Estimated by a model fitted to DFT

At the estimated r2SCAN+rVV10 level, the MoO2 (100) (tugarinovite structure)/Cr (110) interface (remark: this method has passed no lab check, and failed one on pairs that react) shows a work of separation of 2.84 J/m².

According to estimated r2SCAN+rVV10, the Ta2Si (101) (CuAl2 structure)/Sr (001) interface (remark: this method has passed no lab check, and failed one on pairs that react) has a work of separation of 1.64 J/m².

At the estimated r2SCAN+rVV10 level, HoTl (110) on RbDyO2 (10-14) (remark: this method failed a lab check: work of separation) shows a work of separation of 1.23 J/m².

According to estimated r2SCAN+rVV10, cubic La (100) on Sr (0001) has a work of separation of 1.12 J/m².

According to estimated r2SCAN+rVV10, SrBi2O4 (100) on PbSe (110) has a work of separation of 0.38 J/m².

According to estimated r2SCAN+rVV10, I4/mmm La2O2Te(101) on Imm2 SrSi6N8(010) has a work of separation of 0.66 J/m².

At the estimated r2SCAN+rVV10 level, MnBi (10-10) on Li (111) shows a work of separation of 1.59 J/m².

At the estimated r2SCAN+rVV10 level, I4/mmm MoSi2(110) on Pnma InSbS3(001) (remark: this method failed a lab check: work of separation) shows a work of separation of 0.89 J/m².

According to estimated r2SCAN+rVV10, Cr2AlC (0001) on MgAg (100) has a work of separation of 2.87 J/m².

At the estimated r2SCAN+rVV10 level, Pd2B (110) on CsAgO (110) (remark: this method failed a lab check: work of separation) shows a work of separation of 0.91 J/m².

According to estimated r2SCAN+rVV10, the ZnF2 (100) (rutile structure)/Cu (001) interface (remark: this method has passed no lab check, and failed one on pairs that react) has a work of separation of 0.57 J/m².

At the estimated r2SCAN+rVV10 level, TiSb2 (110) on MnPd (001) shows a work of separation of 2.69 J/m².